Estimates, from a fitted model

Columns: ML-estimated band gap [eV]; ML-estimated static dielectric constant; ML-estimated ion-clamped dielectric constant; ML-estimated thermal conductivity [W/(m K)]; ML-estimated hardness [HV]
Ag2Al2S3Au2Cl8: 2.48, 5.8, 3.95, 0.55, 110
KLaSnS4: 2.73, 11.7, 4.95, 1.1, 180
orthorhombic Gd4Se3I4 (Amm2, No. 38): 1.77, 11.1, 6.0, 1.1, 150
CuGa0.61Cr0.39O2: 2.84, 9.4, 5.3, 4.1, 700
Al2CdSe0.8S3.2: 3.63, 8.0, 4.77, 2.0, 280
Cs2Zn0.7Cd0.3SnS4: 3.00, 8.0, 4.03, 0.70, 140
NaCaH3Pd: 2.31, 11.5, 5.2, 2.8, 270
CuInGe0.2Si0.8S4: 2.51, 9.4, 5.8, 1.6, 350
GeAlAsO4: 3.87, 7.2, 3.34, 3.1, 668
Ag3SBr0.17I0.83: 1.04, 15.2, 6.5, 0.22, 57
hexagonal Bi2.33In0.67BTeO9 (P63, No. 173): 2.77, 25.8, 4.63, 1.3, 507
ScBr3: 3.95, 7.3, 3.78, 1.7, 100
Gd4Br3IO4: 4.96, 12.3, 4.31, 2.4, 310
Zn4Ga4GeSe12: 2.30, 10.1, 6.6, 2.4, 320
Si0.98Ge0.02S2: 3.67, 5.7, 4.33, 6.0, 200
monoclinic V2Tl3AgSe12 (P21/c, No. 14): 0.94, 18.4, 9.2, 0.54, 120
Nd0.6Gd0.4GaO3: 4.83, 19.0, 4.13, 3.7, 900
Fe0.9Er0.1Cl2: 3.48, 5.9, 3.42, 1.6, 130
KRuO2: 0.63, 11.4, 6.4, 5.8, 574
Cd0.7Zn0.3Se: 1.92, 9.5, 6.1, 3.3, 110
Pr2OS2: 2.73, 19.6, 6.0, 2.1, 450
CsSi1.52Ge0.48BO6: 6.39, 6.6, 2.61, 2.2, 900
GeC: 2.58, 10.1, 7.3, 536, 2500
NaTa3(SbO3)4: 3.29, 39.1, 4.62, 1.5, 591